Machine-learning estimates, not calculations

At the surrogate r2SCAN level, vacancy-mediated Si diffusion in GaP [F-43m] (zinc-blende, on Ga's site, paired with a vacancy of Ga, charge -2) shows an energy barrier for diffusion (excluding formation) of 2.62 eV.
At the estimated r2SCAN level, Zn substituting N and migrating via a N vacancy in ZrN (rock-salt) shows a migration barrier of 3.67 eV.
At the ML-estimated r2SCAN level, vacancy-mediated Cl diffusion in Ti [P63/mmc] (hcp, on Ti's site, paired with a vacancy of Ti) shows a migration barrier of 1.15 eV.
According to surrogate r2SCAN, the -1 state of Co(C) diffusing via V(C) in diamond has a rate-limiting migration barrier of 7.44 eV.
At the surrogate HSE06 level, iodine migration by the interstitial mechanism in HfO2 [P21/c] (monoclinic, charge -1) shows a diffusion barrier of 1.66 eV.
At the estimated HSE06 level, migration of interstitial Re in AlAs [F-43m] (zinc-blende, charge +3) shows a hopping barrier for long-range diffusion of 1.73 eV.
According to surrogate r2SCAN, Sc migration by the vacancy mechanism in SiC [P63mc] (4H, on C's site, paired with a vacancy of C, charge +3) has a migration enthalpy of 4.97 eV.
At the ML-HSE06 level, Ni migration by the vacancy mechanism in Si [Fd-3m] (diamond-cubic, on Si's site, paired with a vacancy of Si, charge +2) shows a migration barrier of 1.52 eV.
According to ML-predicted r2SCAN, interstitial Cr diffusion in Al2O3 [R-3c] (corundum, charge +1) has an activation energy for migration of 3.22 eV.
According to ML-estimated r2SCAN, Sn(i) [+1] in Ge [Fd-3m] (diamond-cubic) has a rate-limiting migration barrier of 1.06 eV.
According to surrogate r2SCAN, interstitial Au diffusion in BN [F-43m] (zinc-blende, charge +1) has a migration barrier of 1.23 eV.
According to ML-r2SCAN, Ta migration by the interstitial mechanism in HfZrO4 [Pc] (ordered ferroelectric, charge +5) has a kinetic barrier to long-range diffusion of 2.54 eV.